Q: What does ML-r²SCAN+rVV10 give for C$_{16}$H$_{12}$N$_2$S$_3$ (P-1, no. 2)?
A: The average electron effective mass is 5 m_e.

Task: estimate the ML-DFT (r2SCAN) result for Rb2LiPO4 (Cmc21).
Answer: average electron effective mass 0.5 m_e

Q: What does ML-r²SCAN+rVV10 give for Sb2Pb3S6 (C2/m)?
A: The average electron effective mass is 0.26 m_e.

Q: What does ML-DFT (r2SCAN) give for CoTe7Se8O32 (P1)?
A: The average electron effective mass is 11 m_e.

Q: What does ML-DFT (r2SCAN) give for GaSrRbF$_6$ (P312, no. 149)?
A: The average electron effective mass is 0.6 m_e.

Task: estimate the ML-r²SCAN+rVV10 result for Ti$_2$CoBiSr$_2$O$_9$ (P3c1, no. 158).
Answer: average electron effective mass 2.4 m_e

Q: What does ML-r²SCAN+U give for Mg2MnTeO6 (R3)?
A: The average electron effective mass is 0.4 m_e.

Task: estimate the ML-DFT (r2SCAN) result for Ga$_3$Sr$_3$N$_5$ (C2/c, no. 15).
Answer: average electron effective mass 0.25 m_e

Q: What does ML-DFT (r2SCAN) give for AgAsWO$_6$ (P6$_3$, no. 173)?
A: The average electron effective mass is 1.0 m_e.

Q: What does ML-DFT (r2SCAN) give for GaY$_3$O$_6$ (Cmc2$_1$, no. 36)?
A: The average electron effective mass is 0.5 m_e.

Q: What does ML-r²SCAN+rVV10 give for N$_{15}$H$_{14}$FeO$_4$ (Cc, no. 9)?
A: The average electron effective mass is 31 m_e.

Q: What does ML-r²SCAN+U give for VHfSc$_2$O$_6$ (R3, no. 146)?
A: The average electron effective mass is 6 m_e.

Q: What does ML-r²SCAN+U give for W$_3$Mn$_2$O$_8$ (P6$_3$mc, no. 186)?
A: The average electron effective mass is 6 m_e.

Q: What does ML-DFT (r2SCAN) give for SrSn3O4 (P-62c)?
A: The average electron effective mass is 0.6 m_e.

Q: What does ML-DFT (r2SCAN) give for Mo$_2$CdCaF$_{12}$ (I4/m, no. 87)?
A: The average electron effective mass is 17 m_e.

Q: What does ML-r²SCAN+rVV10 give for C$_2$H$_5$N$_4$O$_3$PZn (C2/c, no. 15)?
A: The average electron effective mass is 6 m_e.

Task: estimate the ML-r²SCAN, without spin-orbit coupling, over all directions result for ZnMgSi2N4 (Pc).
Answer: average electron effective mass 0.3 m_e

Task: estimate the ML-DFT (r2SCAN) result for HfAg$_2$GeO$_5$ (Pna2$_1$, no. 33).
Answer: average electron effective mass 0.4 m_e

Q: What does ML-r²SCAN+rVV10 give for ZrHTeCl (R3m, no. 160)?
A: The average electron effective mass is 0.9 m_e.

Q: What does ML-DFT (r2SCAN) give for BaAs$_2$S$_4$ (Pnma, no. 62)?
A: The average electron effective mass is 0.6 m_e.

Task: estimate the ML-r²SCAN+rVV10 result for C$_{15}$H$_{18}$O$_3$Mo (P2$_1$, no. 4).
Answer: average electron effective mass 12 m_e

Task: estimate the ML-r²SCAN+U result for Rb$_2$Ni(H$_2$P$_2$O$_7$)$_2$·2H$_2$O (P-1, no. 2).
Answer: average electron effective mass 27 m_e

Task: estimate the ML-r²SCAN+rVV10 result for C$_8$H$_{14}$N$_4$O$_4$S$_2$Zn (C2/c, no. 15).
Answer: average electron effective mass 5 m_e

Q: What does ML-r²SCAN+U give for Mn$_2$GeO$_4$ (Fd-3m, no. 227)?
A: The average electron effective mass is 0.3 m_e.